This document contains no calculations or measurements, only machine-learned estimates of what each named method would give. Some random noise has been added.

The surrogate HSE06 result for the pair dissociation energy (energy needed to split the neutral pair into isolated neutral defects) of the nearest-neighbour configuration of a substitutional Li atom and substitutional C in silicon is 1.3 eV.
Checked the surrogate r2SCAN energy of segregation (dopant at the optimal interface site minus dopant in the semiconductor) for a single As atom replacing Si located at the Si(001)/amorphous Ta0.7La0.3O2.2 boundary (remark: an idealized interface; a learned potential made the glass) and got about -0.56 eV.
The predicted work of adhesion (energy per area to part the interface into relaxed surfaces, leaving the impurity where the energy is lower) for Tl(0001) on TaN-ended TaN(11-21) (ε-TaN structure) with Ti at 1.20 monolayer coverage where the two meet (remark: not checked against measurements), using surrogate r2SCAN, is 1.9 J/m².
The defect-pair binding energy that surrogate HSE06 assigns to the 1NN complex of a single Ru atom replacing C with the W interstitial in diamond (remark: all defects neutral) is 3.9 eV.
Our surrogate HSE06 estimate of the binding energy (cost of moving the two defects far apart, all species neutral) for one Y atom in place of a host Si atom immediately neighbouring Pt at a site normally held by Si in SiGe is about 1.27 eV.
Modelling Cu2O with C occupying one Cu site sitting right next to one Zn atom in an interstitial position (remark: all defects neutral) with surrogate HSE06, one finds that the binding energy is about 1.7 eV.
Surrogate HSE06 | Ge containing the Pt_i defect attached to the Te4V cluster | interstitial trapping energy (energy before capture minus energy after, neutral charge states throughout) | about 1.1 eV
Based on surrogate r2SCAN, the interface segregation energy (referenced to the dopant inside the semiconductor, negative if the best interface site attracts it) for an interstitial H atom at the buried interface of Mo3Ga-covered Si(111) (remark: an idealized interface) is estimated at -0.9 eV.
Q: What is the surrogate HSE06 pair binding energy for zircon, ZrSiO4 with substitutional Be on the Zr site sitting right next to an interstitial Al atom (remark: all defects neutral)? A: 9.5 eV.
Based on surrogate r2SCAN, the relaxed interfacial work of separation for the TiN(001)/TaN-ended Ta2N(11-21) (ε-Fe2N structure) junction incorporating 5.9 atoms/nm² of Ti (remark: not checked against measurements) is estimated at 1.72 J/m².
Within the surrogate HSE06 approximation, the interstitial detachment energy (cost of moving the added interstitial far from the cluster, all species neutral) for an interstitial Li atom held at a single Zn3V defect in silicon takes the value 1.5 eV.
[surrogate HSE06] The pairwise binding energy for the nearest-neighbour pair of one Zn atom adsorbed on the sheet and substitutional vanadium on the Mo site in monolayer MoS2 (remark: all defects neutral) is 1.97 eV.
This section concerns the BiV complex in Si after capturing B at an interstitial site (remark: all defects neutral), whose stepwise interstitial binding energy in surrogate HSE06 is 6.03 eV.
The relaxed work of separation (cost per unit area of detaching the film, with the impurity on the more favourable face) for the Au(001)/WB(112) (α-MoB structure) boundary decorated with 11.7 atoms/nm² of H (remark: this method has passed no lab check, and failed one on pairs that react), according to surrogate r2SCAN+rVV10, is 1.48 J/m².
The short answer is that the surrogate r2SCAN interfacial work of separation for Al(111) in contact with fluorite-type SrF2(110) across an interface containing 2.8 H atoms per square nanometre (remark: not checked against measurements) is 0.6 J/m².
